ML-r²SCAN+rVV10 predicts that Zn(IO$_{3}$)(OH) (Cc) has a mean electron mass of 1.76 m_e.
ML-r2SCAN gives SrNiGe$_{3}$ (I4mm) a plasma frequency of 4.71 eV.
ML-r2SCAN predicts that FeRe$_{3}$(211) surface (Pmma) has an adsorption energy of CO by r2SCAN of -2.31 eV.
ML-r²SCAN+rVV10 with HSE06 band edges gives GeO$_{2}$(101) (P4$_{2}$/mnm) covered by Ga$_{2}$O$_{3}$(01$\bar{1}$2) (R$\bar{3}$c) a valence offset (film less substrate) of -0.69 eV.